# Values estimated by a neural network

Within ML-DFT (r2SCAN), MgBeSnSiN4 (P-1) is found to have a static dielectric constant of 10.2.

Within ML-DFT (r2SCAN), Ta2SiO7 (#15) is found to have a static dielectric constant of 19.1.

LiHgSI (#51) was studied in ML-r2SCAN and r2SCAN+rVV10, where its static dielectric constant equals 10.2.

BaWSeO5Cl2 (#14) was studied in ML-DFT (r2SCAN), where its static dielectric constant equals 13.7.

Y3AgGeSe7 (#173) was studied in ML-DFT (r2SCAN), where its static dielectric constant equals 17.3.

MgNi(CO3)2 (#148) was studied in ML-r2SCAN+U, with HSE06's ε∞, where its static dielectric constant equals 6.7.

LaFeN2 (#38) was studied in ML-DFT (r2SCAN), where its static dielectric constant equals 31.6.

Within ML-DFT (r2SCAN), K2Mo3Te4 (#221) is found to have a static dielectric constant of 13.7.

Li8NbO6 (#2) was studied in ML-r2SCAN and HSE06, where its static dielectric constant equals 12.6.

Within ML-r2SCAN and HSE06, Cs2K4Al3Ga3Se12 (#36) is found to have a static dielectric constant of 8.4.

Cs2CeTcCl9 (#173) was studied in ML-r2SCAN+rVV10 and HSE06, where its static dielectric constant equals 6.14.

Ba2BiCoO5 (Cmc21) was studied in ML-r2SCAN+U and HSE06, where its static dielectric constant equals 21.7.